Surrogate-model predictions

Q: What does surrogate HSE06 hybrid DFT give for the complex formed by the Cu interstitial and In on the Al site in sapphire (alumina) (remark: shallow levels aren't counted)?
A: The (3+/2+) triple donor level above the valence band is 0.78 eV.

Q: What does surrogate HSE06 hybrid DFT give for the complex formed by Si on the Hf site and B on the Hf site in monoclinic hafnium oxide (remark: shallow levels aren't counted)?
A: The (3+/2+) triple donor level above the valence band is 0.09 eV.